Neural-network predictions for known or invented materials (not calculations).

When CuAu5Ga (No. 123) is calculated with ML-r2SCAN, the absorptive part of the interband relative permittivity at 3 eV is 7.54.
We ran ML-r2SCAN on BaAu12 (No. 139) and found that its absorptive part of the interband relative permittivity at 3 eV is 8.7.
We ran ML-r2SCAN on Pu6Te3Se2S (No. 12) and found that its absorptive part of the interband relative permittivity at 3 eV is 5.22.
When Hf6NiTe2 (P-62m) is calculated with ML-r2SCAN, the absorptive part of the interband relative permittivity at 3 eV is 14.6.
We ran ML-r2SCAN on ScZrGa2 (Pmma) and found that its absorptive part of the interband relative permittivity at 3 eV is 15.2.
We ran ML-r2SCAN on Hf2V8GaCoCu4 (No. 81) and found that its absorptive part of the interband relative permittivity at 3 eV is 18.3.
When TiMn (No. 65) is calculated with ML-r2SCAN, the absorptive part of the interband relative permittivity at 3 eV is 18.5.
We ran ML-r2SCAN on Co5Cu (No. 123) and found that its absorptive part of the interband relative permittivity at 3 eV is 14.0.
We ran ML-r2SCAN on ScAuNiAl (No. 47) and found that its absorptive part of the interband relative permittivity at 3 eV is 11.0.
When CrCo5P (No. 123) is calculated with ML-r2SCAN, the absorptive part of the interband relative permittivity at 3 eV is 18.6.
When Ga5Sb2 (R-3m) is calculated with ML-r2SCAN, the absorptive part of the interband relative permittivity at 3 eV is 10.8.
We ran ML-r2SCAN on La2FeAlN (No. 123) and found that its absorptive part of the interband relative permittivity at 3 eV is 9.6.